Compound & Symmetry & System & Theory & Remark & Result \\
\hline
sodium metaborate & R$\bar{3}$m, no. 166 & - & ML-r²SCANh & - & static ε$_{r}$ 5.47 \\
ZrSi$_{2}$O$_{6}$(110) surface & C2/c, no. 15 & - & ML-r²SCAN & - & ionization energy 7.32 eV \\
a-Ta$_{0.54}$Hf$_{0.46}$O$_{1.36}$N$_{0.61}$ & - & - & ML-r²SCAN with HSE06's shift & a learned potential made the glass; this method failed a lab check & estimated Tauc-plot optical bandgap 3.45 eV \\
manganese(II) metasilicate & Pbcn, no. 60 & - & ML-HSE06 & - & electronic dielectric constant 2.95 \\
Sc$_{12}$Ti$_{15}$Al$_{6}$Ge & Cmmm, no. 65 & - & ML-r²SCAN & - & bulk elastic modulus 85 GPa \\
Ba$_{3}$Sn$_{4}$(101) surface & Immm, no. 71 & - & ML-r²SCAN & - & surface energy σ 0.44 J m-2 \\
largely disordered HfV on amorphous ZrO2 & - & - & ML-r²SCAN & a learned potential made the glass; this method failed a lab check & effective work function 3.61 eV \\
Pd3B on AlGaN2(10-10) & - & - & ML-r²SCAN with HSE06 band edges & this method failed a lab check & n-type Schottky barrier height 1.94 eV \\
Ta$_{4}$MnAl$_{2}$ReIr$_{4}$ & Cmmm, no. 65 & - & ML-r²SCAN & - & bulk elastic modulus 267 GPa \\
TlBi$_{15}$O$_{8}$F$_{32}$ & P1, no. 1 & - & ML-r²SCAN & - & electronic contribution to the dielectric constant from r2SCAN 3.74 \\
Pd$_{5}$Au$_{2}$Bi$_{3}$Sb$_{2}$ & I4/mmm, no. 139 & - & ML-HSE06 & - & estimated band gap 0.00 eV \\
Sr$_{4}$Mg$_{20}$AlGe$_{3}$Pd$_{8}$ & R3m, no. 160 & - & ML-r²SCAN & - & Drude plasma frequency 3.01 eV \\
Th$_{5}$Fe$_{19}$Se$_{12}$ & C2/m, no. 12 & - & ML-r²SCAN & - & estimated band gap 0.00 eV \\
Ti$_{2}$Co$_{2}$Si$_{2}$C & C2/m, no. 12 & - & ML-r²SCAN & - & formation energy -0.60 eV atom⁻¹ \\
C10H8N4 & P-1 & N vacancy & ML-HSE06 & further charges may be stable & transition level ε(0/−1) measured from the VBM 2.72 eV \\
Sc3VO6 & R-3 & - & ML-PBEsol+U & - & electronic dielectric constant 4.86 \\
Al$_{2}$SiO & I$\bar{4}$2d, no. 122 & - & ML-r²SCAN & - & formation energy -0.93 eV atom⁻¹ \\
sodium tantalate (001)/gallium(010) interface & - & - & ML-r²SCAN+rVV10 with HSE06 band edges & - & n-type Schottky barrier height 0.03 eV \\
TaIr$_{3}$(111)/BeO$_{2}$H$_{2}$(101) Schottky contact & - & - & ML-r²SCAN+rVV10 with HSE06 band edges & this method failed a lab check & n-type Schottky barrier height 2.84 eV \\
Sr$_{3}$In$_{4}$Pb & Cmcm, no. 63 & - & ML-r²SCAN & - & resistivity ρ at 300 K 69 μΩ-cm \\
YRu$_{3}$Ge$_{2}$ & P6$_{3}$/mmc, no. 194 & - & ML-r²SCAN & - & estimated band gap 0.00 eV \\
Sc$_{3}$Pd$_{4}$ & R$\bar{3}$, no. 148 & Pd–Sc exchange defect, charge: 0 & ML-r²SCAN & - & formation energy of a close antisite pair 1.62 eV \\
Cs$_{3}$CaF$_{5}$ & I4/mcm, no. 140 & neutral V$_{F}$, in the fluorine-rich limit & ML-r²SCAN+U & - & defect formation enthalpy ΔH$_{f}$ 6.20 eV \\
ordered MgSe$_{0.75}$S$_{0.25}$ & Pmn2$_{1}$, no. 31 & Br$_{Se}$ & ML-r²SCAN+rVV10 with HSE06 band edges & further charges may be stable & transition level ε(+1/0) measured from the VBM 3.75 eV \\